ML estimates for materials that may not exist

ML-r2SCAN run on VNiCoRh in Pmmm finished: highest plasma frequency ωp in any direction = 4.26 eV
ML-r2SCAN run on Ca2Zn7Ge in P-4m2 finished: highest plasma frequency ωp in any direction = 6.43 eV
ML-r2SCAN run on Y2SeMo2 in Pmmn finished: highest plasma frequency ωp in any direction = 3.84 eV
ML-r2SCAN run on Ag4Au4Ga in I4/mmm finished: highest plasma frequency ωp in any direction = 7.42 eV
ML-r2SCAN run on Sr12Zn5Sn in Immm finished: highest plasma frequency ωp in any direction = 1.86 eV
ML-r2SCAN run on Ni4Zn5Ga in R-3m finished: highest plasma frequency ωp in any direction = 6.24 eV
ML-r2SCAN run on HoLaAs in P-6m2 finished: highest plasma frequency ωp in any direction = 2.74 eV
ML-r2SCAN run on AlGa5Ag4Pd10 in P4/mmm finished: highest plasma frequency ωp in any direction = 6.57 eV
ML-r2SCAN run on ThCo2Ge2 in I4/mmm finished: highest plasma frequency ωp in any direction = 4.94 eV
ML-r2SCAN run on La2Ag4Zn3In in P-4m2 finished: highest plasma frequency ωp in any direction = 4.74 eV
ML-r2SCAN run on TaNiB3 in Cmcm finished: highest plasma frequency ωp in any direction = 4.34 eV
ML-r2SCAN run on Pt2ZnC2 in P-3m1 finished: highest plasma frequency ωp in any direction = 6.05 eV
ML-r2SCAN run on ScNb5 in Cmmm finished: highest plasma frequency ωp in any direction = 5.91 eV
ML-r2SCAN run on HfTi2N3 in Immm finished: highest plasma frequency ωp in any direction = 7.46 eV
ML-r2SCAN run on Sr3Hf9Ni5S10 in P4/m finished: highest plasma frequency ωp in any direction = 2.31 eV
ML-r2SCAN run on ScCu2Rh3 in P-3m1 finished: highest plasma frequency ωp in any direction = 4.67 eV
ML-r2SCAN run on Al5Zn6Ag2Hg6Pd5 in P21/m finished: highest plasma frequency ωp in any direction = 6.42 eV
ML-r2SCAN+rVV10 run on Sr2CoN in P4/mmm finished: highest plasma frequency ωp in any direction = 2.38 eV
ML-r2SCAN run on SrLa6Sb2Rh18Au9 in P-6c2 finished: highest plasma frequency ωp in any direction = 3.09 eV
ML-r2SCAN run on RhNi6Pd2 in C2/m finished: highest plasma frequency ωp in any direction = 5.72 eV
ML-r2SCAN+rVV10 run on AuGe2Te4 in P-42m finished: highest plasma frequency ωp in any direction = 3.23 eV
ML-r2SCAN run on In2NiPdO in P3m1 finished: highest plasma frequency ωp in any direction = 5.15 eV
ML-r2SCAN run on MnInGe4IrAu8 in C2/m finished: highest plasma frequency ωp in any direction = 4.77 eV
ML-r2SCAN run on Cu2Ag3Au2 in Cmmm finished: highest plasma frequency ωp in any direction = 7.92 eV
ML-r2SCAN run on Ba4CaPd in Cmcm finished: highest plasma frequency ωp in any direction = 1.85 eV
ML-r2SCAN run on La3Ga2Sb2 in Cmmm finished: highest plasma frequency ωp in any direction = 3.05 eV
ML-r2SCAN run on Ba6La8In3S4O3 in Pm finished: highest plasma frequency ωp in any direction = 1.73 eV
ML-r2SCAN run on CaY3Ni3Ru3 in C2/m finished: highest plasma frequency ωp in any direction = 3.40 eV
ML-r2SCAN run on Zr6Cu9Ir in P21/c finished: highest plasma frequency ωp in any direction = 2.77 eV
ML-r2SCAN run on La6Rh3Zn in P4/mmm finished: highest plasma frequency ωp in any direction = 2.63 eV
ML-r2SCAN run on La3Ni13Se2 in P6/mmm finished: highest plasma frequency ωp in any direction = 2.47 eV
ML-r2SCAN run on ScPtAg in Cmcm finished: highest plasma frequency ωp in any direction = 4.88 eV